formula	space group	method	universal anisotropy
NiMnCe	P4/nmm, tetragonal	ML-r2SCAN	0.58
C9H12Cl2NO4P	P-1	ML-r2SCAN+rVV10	3.7
AlZn2Bi3Ba3	P-62m, hexagonal	ML-r2SCAN	0.54
GaNiIrCa	Cmc2_1, orthorhombic	ML-r2SCAN	0.88
Co3V	Immm, orthorhombic	ML-r2SCAN	1.07
La5Co10Ag4Ge3	P4/nmm	ML-r2SCAN	0.72
Hf4ThC5	R-3m, rhombohedral	ML-r2SCAN	0.0220
Ir2CoGa	F-43m	ML-r2SCAN	2.46
C4H10BeN2O5	P-1, triclinic	ML-r2SCAN+rVV10	4.4
GePO5H	P2_1/c, monoclinic	ML-r2SCAN	0.64
EuPdIn2	Cmcm	ML-r2SCAN	1.02
ordered Hf0.5Ti1.5Ga	P4mm, tetragonal	ML-r2SCAN	3.4